Estimated by a model fitted to DFT

Task: estimate the ML-predicted r2SCAN+rVV10 result for Cmmm Ta5B6(010) on Pnnm NiSb2(010).
Answer: work of separation W_sep 1.9 J m⁻²

Q: What does ML-predicted r2SCAN+rVV10 give for Fd-3m YIr2(100) on P4/mmm TiAl(110)?
A: The work of separation W_sep is 4.1 J m⁻².

Task: estimate the ML-predicted r2SCAN+rVV10 result for a ScAl3(110)/Ti3Al(20-21) junction.
Answer: work of separation W_sep 3.1 J m⁻²

Q: What does ML-predicted r2SCAN+rVV10 give for a NbGe2(10-10)/LiBr(100) junction (remark: this method failed a lab check: work of separation)?
A: The work of separation W_sep is 0.6 J m⁻².